# Machine-learning estimates

When a-Ge30Si40Se30 (at.%) is calculated with ML-r²SCAN+rVV10 (remark: a learned potential made the glass), the mean coordination is 3.
When tetragonal Cu6Fe2SeS8 (space group #115) is calculated with ML-r²SCAN, the zero point energy is 38 meV/atom.